| formula | symmetry | theory | transverse elastic wave velocity vt [km/s] |
|---|---|---|---|
| La₆MgRu₂ | #12 | ML-DFT (r2SCAN) | 1.59 |
| SrMg₂Ti₂O₇ | #12 | ML-DFT (r2SCAN) | 4.27 |
| MgAu₆Ga | #123 | ML-DFT (r2SCAN) | 1.044 |
| Sr₅Ti₄ | #12 | ML-DFT (r2SCAN) | 1.86 |